Estimates from a network trained on simulations for possibly hypothetical materials (not simulated directly):

ML-DFT (r2SCAN) gives a-HfO₂ with a Sr₃Ru overlayer (remark: a learned potential made the glass; this method failed a lab check) an effective work function of 3.2 eV.

ML-DFT (r2SCAN) predicts that Hf6PdSn2 (space group P-62m) has a resistivity at 300 K of 44 μΩ cm.

ML-r²SCAN+rVV10 gives CsF(110) on a RbErS₂(10-14) substrate, lattice match 2 (remark: this method failed a lab check) a work of separation of 0.6 J/m².

ML-DFT (r2SCAN) predicts that a CaMg₂ contact on GaN(0001) has an interface energy of 0.4 J/m².

ML-r²SCAN+rVV10 gives HfMo₂(100) on a tetragonal GeO₂(110) substrate, lattice match 2 (remark: this method failed a lab check) a work of separation of 3.3 J/m².

ML-r²SCAN+rVV10 with HSE06 band edges gives monolayer InSe in contact with VSe₂ (remark: this method failed a lab check) an electron barrier of 1.1 eV.

ML-DFT (r2SCAN) predicts that the Ti(Tl) alloy at 800 K has a free energy of segregation to grain boundaries of -0.3 eV.

ML-DFT (r2SCAN) predicts that Ga4 In1 N5 (space group #1) has an electronic permittivity by r2SCAN of 5.9.

ML-HSE06+SOC predicts that the GaAs₁₋ₓSbₓ (x = 0.0625)/AlAs₁₋ₓPₓ (x = 0.3125) interface (substrate: GaAs₀.₉₃₇₅Sb₀.₀₆₂₅(001)) (remark: this method failed a lab check) has an electron barrier from the first layer into the second of 0.0 eV.

ML-HSE06+SOC gives the InₓGa₁₋ₓAs (x = 0.125)/In₀.₄₃₇₅Ga₀.₅₆₂₅As₀.₅P₀.₅ interface (substrate: GaAs(110)) (remark: this method failed a lab check) an electron barrier from the first layer into the second of 0.1 eV.

ML-hybrid DFT (HSE06) gives an As4 Be1 Ga2 Sn1(103) slab (space group #121) (from the bulk band edges) an ionization potential of 5.2 eV.

ML-r²SCAN+rVV10 with HSE06 band edges predicts that Sn(100) on a Li₃PO₄(110) substrate has an electron barrier of 4.9 eV.

ML-r²SCAN+rVV10 predicts that Ag2 Ga1 Te3 (space group #44) has a bulk modulus of 49 GPa.

ML-DFT (r2SCAN) gives the Rh(H) alloy at 900 K a free energy of segregation to grain boundaries of -0.4 eV.

ML-r²SCAN+rVV10 predicts that non-crystalline Ge₄₀As₁₉P₈Te₃₃ (remark: a learned potential made the glass) has a formation energy of 0.1 eV/atom.

ML-HSE06+SOC predicts that the InAs/In₀.₆₂₅Al₀.₂₅Ga₀.₁₂₅As interface (substrate: GaSb(001)) (remark: this method failed a lab check) has an electron barrier from the first layer into the second of 0.3 eV.

ML-DFT (r2SCAN) gives Ho on InAlAs2(110) an interface energy of -3.0 J/m².

ML-DFT (r2SCAN) gives Al4 As3 N1 (space group #215) a static dielectric constant of 12.

ML-r²SCAN+rVV10 gives non-crystalline 82B₂O₃–18La₂O₃ (mol%) (remark: a learned potential made the glass) a density of 3.2 g/cm³.

ML-DFT (r2SCAN) predicts that the amorphous SiO₂/HfO₂ interface with 10.9×10¹⁴ phosphorus atoms per cm² added as an oxide layer (remark: a learned potential made the glass; this method failed a lab check; the HfO2 is largely crystalline) has a threshold shift of -0.48 V.

ML-r²SCAN+rVV10 gives VFeSb(110) on a LiTaO₃(11-20) substrate (remark: this method failed a lab check) a work of separation of 1.9 J/m².

ML-r²SCAN+U gives Al1 O16 Rh3 Ta4 (space group #128) a bulk modulus of 248 GPa.

ML-DFT (r2SCAN) gives a dilute Nb solute in Mo (space group Im-3m) a heat of solution from its element of -0.5 eV.

ML-r²SCAN+U on a learned potential's paths gives vanadium vacancy (v_V) diffusion in Cs1 O4 Sr1 V1 (space group #11) (ion charge: 2, path: the easiest) a migration barrier of 1.6 eV.